These calculated values have been blurred a little, so none is exact

According to approximate HSE06, N occupying one O site as a nearest neighbour of substitutional Ta on the Zr site in monoclinic ZrO2 (P21/c) has a transition level below conduction band (0/-1) of 0.11 eV. At the approximate HSE06 level, a nearest-neighbor pair of W substituting for Hf and a La_Hf substitution in HfZrO4 (Pc) (an ordered alloy) shows a 0/-1 thermodynamic level below the CBM of 2.22 eV. At the approximate HSE06 level, a complex of Ca substituting for Hf and a Sn_Hf substitution in monoclinic HfO2 (remark: the host may rearrange around Ca_Hf–Sn_Hf(0)) shows a CBM-referenced depth of ε(0/-2) of 4.27 eV. At the approximate HSE06 level, substitutional F on the O sublattice paired with a Ge atom occupying an Al site in α-Al2O3 (R-3c) shows a charge transition level (+2/0) below the conduction band minimum of 3.19 eV. At the approximate HSE06 level, a nearest-neighbor pair of a F atom at an interstitial site and substitutional O on the F sublattice in cubic CaF2 (remark: O_F–F_i(+1) has rearranged away from the named sites) shows a depth of the +1/0 level below the CBM of 8.16 eV. At the approximate HSE06 level, a vacancy on the Si site paired with an O_i interstitial in beta-Si3N4 (remark: v_Si–O_i(0) can rearrange into a lower defect; v_Si–O_i(-1) can rearrange into a lower defect; v_Si–O_i can rearrange into a lower defect) shows a depth of the 0/-1 level below the CBM of 4.4 eV. According to approximate HSE06, the nearest-neighbour configuration of Al occupying one Ge site and Al at a site normally held by Ge in rutile GeO2 (P42/mnm) has a transition level below conduction band (-1/-2) of 2.47 eV. According to approximate HSE06, Mg on B's site next to Si on B's site in bulk hexagonal BN (remark: the host may rearrange around Mg_B–Si_B(-1); the host may rearrange around Mg_B–Si_B(-2)) has a E_C − ε(-1/-2) of 1.34 eV. At the approximate HSE06 level, the Ca_Ga-Mn_Ga pair in wurtzite GaN shows a transition level below conduction band (+1/0) of 2.64 eV. At the approximate HSE06 level, the V_Ga defect directly beside substitutional Al on the Ga site in beta-Ga2O3 (C2/m) (remark: the host may rearrange around Al_Ga–v_Ga(-2); Al_Ga–v_Ga can rearrange into a lower defect) shows a transition level below conduction band (-1/-2) of 2.33 eV. At the approximate HSE06 level, the first-neighbour pair formed by Be at a site normally held by Si and B substituting for C in 4H-SiC (remark: B_C–Be_Si can rearrange into a lower defect) shows a depth of the -2/-3 level below the CBM of -0.04 eV. According to approximate HSE06, one N atom in place of a host Se atom with Nb substituting for W as its nearest neighbour in bulk 2H-WSe2 has a CBM-referenced depth of ε(-1/-2) of 0.44 eV.